Rough figures, taken from calculations and perturbed at random.

The entry for a nearest-neighbor Si_Y–Si_Y pair in cubic yttrium oxide (remark: the host may rearrange around Si_Y–Si_Y(0)) records the approximate HSE06 pair binding energy for neutral pair from neutral constituents (energy cost of separating the pair) as 1.49 eV.
Approximate r2SCAN+rVV10 with HSE06 band edges puts the barrier height for holes going from BiI3 to SnS2 for SnS2/BiI3 bilayer (remark: this method failed a lab check: barrier for holes) at about 0.5 eV.
In this work, the (0/2-) defect level above the top of the valence band for a nearest-neighbor Mg_Ti–Mg_Ti pair in tetragonal strontium titanate (No. 140) (remark: sensitive to the host's soft mode; the perfect host can distort, which the reference lacks; the host may rearrange around Mg_Ti–Mg_Ti(0); the host may rearrange around Mg_Ti–Mg_Ti(-2)) at the approximate HSE06 level is 0.92 eV.
Applied to a nearest-neighbor Si_In–Se_P pair in cubic indium phosphide (No. 216), approximate r²SCAN gives the energy of the lowest-lying structure found with net charge +2 and pair distance 4.9 Å, referenced to the closest pair as -0.58 eV.
Q: What is the approximate HSE06 E(impurity in Ge) − E(impurity in Si) for Cu as an interstitial at the interface of Ge on Si(001) (1.69×10¹⁴ per cm²) (remark: another sort of site lies lower)? A: about 0.41 eV.
For the (+/0) defect level above the top of the valence band for a nearest-neighbor N_O–La_Zr pair in zircon (ZrSiO4), the approximate PBE0 value is 1.97 eV.
Approximate HSE06 pair binding energy for (Zr_Ga–H_i)^2+ from Zr_Ga^+ + H_i^+ (energy cost of separating the pair) for a nearest-neighbor H_i–Zr_Ga pair in β-gallium oxide: about -0.63 eV.
With exchange and correlation described by approximate r²SCAN, the interfacial segregation energy relative to bulk InP for a substitutional N impurity (As or P site) at the In0.5Ga0.5As/InP(001) interface (impurity sheet density 1.43×10¹⁴ cm⁻²) is about -0.01 eV.
System: a Ru (10-13) grain boundary with interstitial C at site 1 and substitutional S at the loose site; functional: approximate r²SCAN; mean segregation energy ΔE_seg per point defect: about -1.0 eV.
Evaluating the barrier height for holes going from CaB2O4 to La4O4Se3 for Pbcn CaB2O4(101) on Amm2 La4O4Se3(100) with approximate r2SCAN+rVV10 with HSE06 band edges gives -2.2 eV.
Applied to a nearest-neighbor Ga_Hf–Ga_Hf pair in HZO (No. 7, ordered arrangement of the alloy atoms), approximate HSE06 gives the pair binding energy for (Ga_Hf–Ga_Hf)^2- from Ga_Hf^- + Ga_Hf^- (energy cost of separating the pair) as about 0.2 eV.
The approximate HSE06 prediction for the pair binding energy for (Ge_Ga–N_i)^+ from Ge_Ga^+ + N_i^0 (energy cost of separating the pair) of Ge on Ga's site next to interstitial N in wurtzite GaN (P63mc) is about 0.2 eV.
Approximate r²SCAN | diffusion of interstitial Mo in zirconium silicate (No. 141, zircon-type, 2+ charge state, unpaired electrons: 2) | E_m (3D, upper bound) | about 3.73 eV
For Sn_Ge or Sn_Si at the Ge/Si(110) interface (impurity sheet density 1.59×10¹⁴ cm⁻²), the approximate HSE06 dopant segregation energy (interface minus Ge bulk) is -0.06 eV.
The approximate HSE06 value of the (+/0) defect level above the top of the valence band for a nearest-neighbor Ti_Mg–Sc_Mg pair in periclase (magnesium oxide) is 5.39 eV.
